formula & space group & theory & compression modulus [GPa] \\
\hline
CuMg4O2(AsO4)2 & P-1 & ML-r2SCAN+U & 98 \\
tetragonal Pb$_6$As$_3$O$_2$ & I4/mmm & ML-r2SCAN+rVV10 & 49 \\
tetragonal Y$_2$NiIn$_8$ & P4/mmm & ML-DFT-r2SCAN & 67 \\
orthorhombic Fe$_2$Na$_2$SnTe$_4$ & Fmm2 & ML-r2SCAN+rVV10 & 28 \\
Y6Pd13Ga4 & F-43m & ML-DFT-r2SCAN & 122 \\
orthorhombic ordered Sr$_{0.5}$Ca$_{0.5}$Zn & Pmma & ML-DFT-r2SCAN & 29 \\
orthorhombic YScAl$_2$Sn & Amm2 & ML-DFT-r2SCAN & 76 \\
rhombohedral Mg$_2$Zn$_3$Ge$_5$O$_{15}$ & R$\bar{3}$ & ML-r2SCAN+U & 175 \\